Estimates for ideal, clean interfaces

Calculations on I4/mcm Mo5Ge3(101) on P6/mmm SrAg5(11-21) with estimated r²SCAN+rVV10 yield a work of separation W_sep of 2.53 J m⁻². With estimated r²SCAN+rVV10, we obtain for hexagonal TaSi2(0001) on top of cubic CuI(110) (remark: this method failed a lab check: work of separation) a work of separation W_sep of 1.29 J m⁻². Calculations on cubic Al(100) on top of cubic BP(100) with estimated r²SCAN+rVV10 (remark: this method failed a lab check: work of separation) yield a work of separation W_sep of 2.54 J m⁻². Calculations on Mo(110)/spinel-structured ZnAl2O4(001) with estimated r²SCAN+rVV10 (remark: this method failed a lab check: a work of adhesion's change between two substrates) yield a work of separation W_sep of 1.72 J m⁻². Calculations on tetragonal CuAu(001) on top of cubic SiC2N4(100) with estimated r²SCAN+rVV10 (remark: this method failed a lab check: work of separation) yield a work of separation W_sep of 1.67 J m⁻². Calculations on Sc(0001) on Al2SiO5(001) (andalusite structure) with estimated r²SCAN+rVV10 (remark: this method failed a lab check: a work of adhesion's change between two substrates) yield a work of separation W_sep of 2.34 J m⁻². Calculations on monoclinic Pt6Si5(001) on top of tetragonal FePt(101) with estimated r²SCAN+rVV10 yield a work of separation W_sep of 3.81 J m⁻². With estimated r²SCAN+rVV10, we obtain for cubic LuS(100) on top of cubic Co2FeSi(100) a work of separation W_sep of 3 J m⁻². With estimated r²SCAN+rVV10, we obtain for monoclinic LuTaO4(010) on top of hexagonal BN(0001) a work of separation W_sep of 0.34 J m⁻². Calculations on 6H SiC(0001)B on P63mc AlN(0001)A with estimated r²SCAN+rVV10 yield a work of separation W_sep of 7.12 J m⁻². Calculations on Im-3m Ta(111) on P-3m1 BaMg2Bi2(0001) with estimated r²SCAN+rVV10 (remark: this method failed a lab check: work of separation) yield a work of separation W_sep of 2.58 J m⁻². Calculations on I4/mcm Mo2B(001) on I41/a SrMoO4(001) with estimated r²SCAN+rVV10 (remark: this method failed a lab check: work of separation) yield a work of separation W_sep of 1.75 J m⁻². Calculations on Fm-3m PbSe(110) on Imma Zn2SnO4(101) [spinel (111)] with estimated r²SCAN+rVV10 yield a work of separation W_sep of 1.14 J m⁻². Calculations on P63/mmc Pt2Si3(0001) on Cmcm DyCl3(021) with estimated r²SCAN+rVV10 (remark: this method failed a lab check: work of separation) yield a work of separation W_sep of 0.69 J m⁻². Calculations on cubic Ag(100) on top of hexagonal YbSi2(11-20) with estimated r²SCAN+rVV10 yield a work of separation W_sep of 1.64 J m⁻². With estimated r²SCAN+rVV10, we obtain for AgMg(110) on NbN(001) (rock salt structure) (remark: this method has passed no lab check, and failed one on pairs that react) a work of separation W_sep of 1.43 J m⁻². Calculations on hexagonal VP(10-10) on top of cubic YPt3(110) with estimated r²SCAN+rVV10 yield a work of separation W_sep of 3.57 J m⁻². With estimated r²SCAN+rVV10, we obtain for orthorhombic Pd2B(101) on top of hexagonal Ti(0001) a work of separation W_sep of 4.67 J m⁻². With estimated r²SCAN+rVV10, we obtain for tetragonal ZrO2(001) on top of orthorhombic Ca2Ge(100) a work of separation W_sep of 1.31 J m⁻². With estimated r²SCAN+rVV10, we obtain for cubic KBr(100) on top of orthorhombic Si2CN4(100) a work of separation W_sep of 0.43 J m⁻². Calculations on P4/mmm MnGa(001) on R-3m RbLuSe2(0001) with estimated r²SCAN+rVV10 (remark: this method failed a lab check: work of separation) yield a work of separation W_sep of 0.32 J m⁻². Calculations on Ca(111) on Nb2O5(100) (B-type pentoxide structure) with estimated r²SCAN+rVV10 (remark: this method failed a lab check: a work of adhesion's change between two substrates) yield a work of separation W_sep of 2.28 J m⁻². With estimated r²SCAN+rVV10, we obtain for hexagonal BaAl2O4(0001) on top of rhombohedral Ga2O3(0001) a work of separation W_sep of 3.48 J m⁻². With estimated r²SCAN+rVV10, we obtain for cubic SrTe(100) on top of cubic NaBr(100) a work of separation W_sep of 0.23 J m⁻². With estimated r²SCAN+rVV10, we obtain for cubic ZrB12(100) on top of hexagonal Er(0001) a work of separation W_sep of 4.29 J m⁻². With estimated r²SCAN+rVV10, we obtain for P6/mmm YB2(10-11) on Pm-3m BaMoO3(110) a work of separation W_sep of 1.91 J m⁻². With estimated r²SCAN+rVV10, we obtain for cubic Th(100) on top of tetragonal BaHCl(001) (remark: this method failed a lab check: work of separation) a work of separation W_sep of 0.46 J m⁻². With estimated r²SCAN+rVV10, we obtain for trigonal MgI2(0001) on top of cubic BP(111)B a work of separation W_sep of 0.21 J m⁻². With estimated r²SCAN+rVV10, we obtain for P63/mmc Hf2S(0001) on Pm-3m TmTl(111) a work of separation W_sep of 2.79 J m⁻². Calculations on rhombohedral Pt3Te4(0001) on top of cubic ZnAl2S4(110) with estimated r²SCAN+rVV10 (remark: this method failed a lab check: work of separation) yield a work of separation W_sep of 0.26 J m⁻². Calculations on cubic YMg(111) on top of cubic TiW(111) [bcc (111)] with estimated r²SCAN+rVV10 yield a work of separation W_sep of 3.15 J m⁻². Calculations on I4/mcm Mo5Si3(100) on P42/ncm AuI(001) with estimated r²SCAN+rVV10 (remark: this method failed a lab check: work of separation) yield a work of separation W_sep of 1.29 J m⁻².